These calculated values have been blurred a little, so none is exact

## MgO (Fm-3m), Ti on Mg's site next to a vacancy of O
approximate DFT-HSE06 results
E_CBM - E(+3/+2): 4.27 eV